Formula; Theory; Interface energy per unit area [J m⁻²]
YCu2/InGaAs2 (001) metal-semiconductor junction; ML-r²SCAN; -1.0
Pt3In/AlGaN2 (000-1) metal-semiconductor junction; ML-r²SCAN; 1.4
Pt2Ge/GaP (100) metal-semiconductor junction; ML-r²SCAN; 0.4
ScRh3/6H-SiC (000-1) metal-semiconductor junction; ML-r²SCAN; 0.5
RuB2 on GaN(0001); ML-r²SCAN; 2.0
Ti5Ge3/SiGe (110) metal-semiconductor junction; ML-r²SCAN; 0.8
HfW2/O-terminated diamond (111) metal-semiconductor junction; ML-r²SCAN; -4.8
Yb3Ge5/3C-SiC (110) metal-semiconductor junction; ML-r²SCAN; 2.3